## barium chromium nitride Ba₂CrN₃ (P1̄), (001)-oriented surface
ML-r²SCAN+rVV10 results
surface energy: 0.84 J/m2